Neural-network predictions for possibly hypothetical materials.

Formula; Symmetry; Method; ε2^inter(3 eV)
MgFeSbPt₆; P4/mmm; ML-r²SCAN; 16
Ag2Te2Se3; P-1; ML-r2SCAN+rVV10; 12
La₇Y₁₄Hf₃; Im-3m; ML-r²SCAN; 10
Mg₂Pd₉Zn; P4/mmm; ML-r²SCAN; 10
TaCrGaC; P6₃mc; ML-r²SCAN; 17
TiTaSi; Fddd; ML-r²SCAN; 16
YNiSi₃; I4mm; ML-r²SCAN; 19
PdRhAu₂; Cmcm; ML-r²SCAN; 11
Cu5NiIr12PtRh5; Immm; ML-r²SCAN; 15
SmCo₂Si₂; I4/mmm; ML-r²SCAN; 11
Zn₄Ru₅Ga; P4/mmm; ML-r²SCAN; 13
Y₃Zr₃NiTe₂; P-62m; ML-r²SCAN; 12
ordered LuCuTe₂.₅Se₂.₅MoRu; R-3; ML-r²SCAN; 12
Sc2Cu3Ti; P63/mmc; ML-r²SCAN; 10
Mn3Nb12V5Pd10; Cmcm; ML-r²SCAN; 19
CaScPd₄; F-43m; ML-r²SCAN; 11
Co₂CuAuN; P4/mmm; ML-r²SCAN; 11
TiW₄Ir₅; P4/mmm; ML-r²SCAN; 27
Y₂InGe₂; P4/mbm; ML-r²SCAN; 18
Zn₂Al₂Sn; R3; ML-r²SCAN; 9
Pt6CuIn; P4/mmm; ML-r²SCAN; 11
Zr₅Te₃P; P6₃/mcm; ML-r²SCAN; 10
YFeIn5; P4/mmm; ML-r²SCAN; 16
La2IrAg; P21/m; ML-r²SCAN; 14
CrNiAuCu; P4mm; ML-r²SCAN; 13
PrAuGe; P6₃mc; ML-r²SCAN; 10
CaNbRhPd; R3m; ML-r²SCAN; 15
Mn₂Pt₉As; P4/mmm; ML-r²SCAN; 19
Sr₂RhCo₃Sn₄; P-4m2; ML-r²SCAN; 8
ORhIrCu; I4/mmm; ML-r²SCAN; 14
Sc₄ZnSe₃; Cmmm; ML-r2SCAN+rVV10; 5.9
NbNi₃Zn₂; P2₁/m; ML-r²SCAN; 20